Estimated by a model fitted to DFT

Calculations on a film of WN(0001) on TaIrTe₄(001) with ML-r²SCAN+rVV10 yield a work per unit area to separate the interface into two free surfaces of 1.61 J/m^2.
With ML-r²SCAN+rVV10, we obtain for Fm-3m Pd(111) on P-3m1 SrMg2Bi2(10-11) (remark: this method failed a lab check: work of separation) a work per unit area to separate the interface into two free surfaces of 1.9 J/m^2.
With ML-r²SCAN+rVV10, we obtain for a film of CuAl(101̄) on ZnGa₂O₄(111) (remark: this method failed a lab check: work of separation) a work per unit area to separate the interface into two free surfaces of 3.02 J/m^2.
With ML-r²SCAN+rVV10, we obtain for Mg(0001) on HfO2(210) (polar orthorhombic hafnia structure) (remark: this method failed a lab check: a work of adhesion's change between two substrates) a reversible work per unit area to separate the interface into two free surfaces of 1.15 J/m^2.
Calculations on a film of YSe(100) on RuSe₂(100) with ML-r²SCAN+rVV10 (remark: this method failed a lab check: work of separation) yield a work per unit area to separate the interface into two free surfaces of 1.65 J/m^2.
Calculations on a film of Ti₂AlC(0001) on PtGe₂(101) with ML-r²SCAN+rVV10 yield a work per unit area to separate the interface into two free surfaces of 4.03 J/m^2.
With ML-r²SCAN+rVV10, we obtain for a film of TiH₂(101) on Sr₂NI(112̄0) (remark: this method failed a lab check: work of separation) a work per unit area to separate the interface into two free surfaces of 0.84 J/m^2.
Calculations on a film of Y₂BiO₂(001) on PtSn(101̄1) with ML-r²SCAN+rVV10 yield a work per unit area to separate the interface into two free surfaces of 2.82 J/m^2.
Calculations on a film of Pt(111) on Co₂FeSi(110) with ML-r²SCAN+rVV10 yield a work per unit area to separate the interface into two free surfaces of 4.7 J/m^2.
With ML-r²SCAN+rVV10, we obtain for Cmcm TiSi2(010) on F-43m SiGe(110) (remark: this method failed a lab check: work of separation) a work per unit area to separate the interface into two free surfaces of 2.47 J/m^2.
With ML-r²SCAN+rVV10, we obtain for a film of PdAs₂(100) on HfSi₂(010) a work per unit area to separate the interface into two free surfaces of 2.72 J/m^2.
Calculations on a film of NbPd₃(101) on FeBO₃(101̄1) with ML-r²SCAN+rVV10 (remark: this method failed a lab check: work of separation) yield a work per unit area to separate the interface into two free surfaces of 2.49 J/m^2.
Calculations on a film of SrPd₂(110) on cubic GaN(110) with ML-r²SCAN+rVV10 (remark: this method failed a lab check: work of separation) yield a work per unit area to separate the interface into two free surfaces of 2.14 J/m^2.
With ML-r²SCAN+rVV10, we obtain for Im-3m Li(100) on P63/mmc Dy(10-10) a work per unit area to separate the interface into two free surfaces of 1.3 J/m^2.
Calculations on a film of NdGa₂(0001) on TiC(100) with ML-r²SCAN+rVV10 yield a work per unit area to separate the interface into two free surfaces of 2.28 J/m^2.
Calculations on a film of RbLaO₂(101̄4) on Y₃TaO₇(010) with ML-r²SCAN+rVV10 yield a work per unit area to separate the interface into two free surfaces of 0.86 J/m^2.